Estimates for ideal, clean interfaces

Compound & Method & W$_{sep}$ [J/m²] \\
\hline
BaSnF₆ (10-10) [R-3]/Er₂O₂Se (01-11) [P-3m1] interface & ML-estimated r2SCAN+rVV10 & 0.61 \\